This document contains no calculations or measurements, only machine-learned estimates of what each named method would give. Some random noise has been added.

The predicted binding energy (neutral defects, positive = bound) for a complex of an interstitial copper atom and an antimony-for-oxygen substitution in wurtzite BeO, using ML-estimated HSE06, is about 4.9 eV.
Modelling a substitutional Sn atom at the Cu2As (relaxed from COD 1527863)/Si(001) interface (remark: an idealized interface) with ML-estimated r2SCAN, one finds that the bulk-to-interface transfer energy (dopant energy at the best interface site minus that in the semiconductor) is -0.4 eV.
The predicted relaxed separation energy per unit area for the Bi(0001)/tungsten carbide-structured TaN(10-10) junction incorporating 8.9 atoms/nm² of Cl (remark: this method has passed no lab check, and failed one on pairs that react), using ML-estimated r2SCAN+rVV10, is about 0.7 J/m2.
[ML-estimated HSE06] The binding energy of the complex (neutral pair from neutral constituents, energy released on pairing) for the B_i–Cr_Ge complex in Ge is 2.61 eV.
The value we adopt for the ML-estimated r2SCAN dopant segregation energy (best interface site relative to the semiconductor interior, negative if the interface is preferred) of an interstitial Mn atom at the interface of GdSi2 (ThSi2 type) on Ge(111) (remark: an idealized interface) is -3.7 eV.
With ML-estimated HSE06, the binding energy of the complex for neutral defects (positive if bound) for the vacancy-Te pair (V<sub>As</sub>–Te<sub>As</sub>) in B3 AlAs is 0.97 eV.
[ML-estimated HSE06] The complex binding energy for neutral defects (isolated defects minus complex) for the O(i)-N(i) associate in C (Fd-3m) is 5.1 eV.
With ML-estimated HSE06, the E_bind for neutral pair from neutral constituents (> 0 is attractive) for a vacancy of Zn next to Mo on Zn's site in zinc-blende ZnS (F-43m) is about 3.8 eV.
